(11-20) LiCaCuS2 surface (space group P3m1, no. 156), from the bulk band edges by ML-hybrid DFT (HSE06) => ionization energy 4.65 eV
(001) AsSb3S6 surface (space group P21/m, no. 11), from the bulk band edges by ML-hybrid DFT (HSE06) => ionization energy 5.77 eV
K3Mn(CO3)(PO4) (space group P21/m, no. 11), (001) surface plane, from the bulk band edges by ML-hybrid DFT (HSE06) => ionization energy 4.66 eV
(301) SrCN2 surface (space group Pnma, no. 62), from the bulk band edges by ML-DFT (r2SCAN) => ionization energy 4.80 eV
NaCuAlF6 (space group C2/c), (001) surface, from the bulk band edges by ML-hybrid DFT (HSE06) => ionization energy 7.94 eV
(103) Ca2MgCrN4 surface (space group I-4, no. 82), from the bulk band edges by ML-r2SCAN+rVV10 => ionization energy 3.85 eV
(10-11) SmI3 surface (space group P-3c1, no. 165), from the bulk band edges by ML-hybrid DFT (HSE06) (remark: 4f levels left out) => ionization energy 7.15 eV
(111) LuBiS3 surface (space group C2/c, no. 15), from the bulk band edges by ML-hybrid DFT (HSE06) => ionization energy 6.04 eV
(10-11) Cs3P surface (space group P63/mmc, no. 194), from the bulk band edges by ML-DFT (r2SCAN) => ionization energy 1.72 eV
(001) SnO2 surface (space group C2/m, no. 12), from the bulk band edges by ML-hybrid DFT (HSE06) => ionization energy 9.22 eV
(101) La2O2Te surface (space group I4/mmm, no. 139), from the bulk band edges by ML-DFT (r2SCAN) => ionization energy 3.25 eV
(001) Ca2NiAmO6 surface (space group C2/m, no. 12), from the bulk band edges by ML-hybrid DFT (HSE06) => ionization energy 5.17 eV
(10-1) NH4PO2 surface (space group P21/c, no. 14), from the bulk band edges by ML-hybrid DFT (HSE06) => ionization energy 6.98 eV
(010) Bi2Te2S surface (space group Pnma, no. 62), from the bulk band edges by ML-hybrid DFT (HSE06) => ionization energy 5.29 eV
(100) BaP2TeO8 surface (space group C2/m, no. 12), from the bulk band edges by ML-r2SCAN+rVV10 => ionization energy 7.44 eV
(10-12) Mg2HgO3 surface (space group P63/mmc, no. 194), from the bulk band edges by ML-hybrid DFT (HSE06) => ionization energy 6.37 eV